Rough figures, taken from calculations and perturbed at random

rhombohedral AlLaO$_{3}$, vacancy–calcium defect pair (V$_{\mathrm{Al}}$–Ca$_{\mathrm{La}}$) by approximate HSE06 (remark: the host may rearrange around Ca_La–v_Al(+1); a lower state of Ca_La–v_Al(+1) may be missing; the host may rearrange around Ca_La–v_Al(0)) => (0/+1) donor level below the conduction band 4.55 eV
bixbyite In$_{2}$O$_{3}$, molybdenum–fluorine defect pair (Mo$_{\mathrm{In}}$–F$_{\mathrm{O}}$) by approximate HSE06 => (+2/+3) triple donor level below the conduction band 0.63 eV
wurtzite AlN in P6$_{3}$mc, no. 186, vacancy–oxygen defect pair (V$_{\mathrm{N}}$–O$_{\mathrm{N}}$) by approximate HSE06 (remark: O_N–v_N(+4) may not be converged) => (+2/+4) transition level below the conduction band 5.21 eV
monoclinic HfO2 in P21/c, C on O's site next to S on O's site by approximate HSE06 (remark: C_O–S_O(+6) may not be converged; C_O–S_O(+4) may not be converged; a level of C_O–S_O may be missing) => (+4/+6) transition level below the conduction band 3.06 eV
CaF$_{2}$ in Fm$\bar{3}$m, no. 225, sodium–sodium defect pair (Na$_{\mathrm{Ca}}$–Na$_{\mathrm{Ca}}$) by approximate HSE06 => (0/+1) donor level below the conduction band 8.4 eV
sapphire (Al$_{2}$O$_{3}$), vacancy–fluorine defect pair (V$_{\mathrm{O}}$–F$_{\mathrm{O}}$) by approximate HSE06 (remark: F_O–v_O(-2) has rearranged away from the named sites; at or just beyond a band edge in HSE06) => (-3/-2) triple acceptor level below the conduction band 0.11 eV
β-Ga2O3 in C2/m, C on O's site next to Mg on Ga's site by approximate HSE06 (remark: the host may rearrange around C_O–Mg_Ga(+3)) => (+2/+3) triple donor level below the conduction band 1.14 eV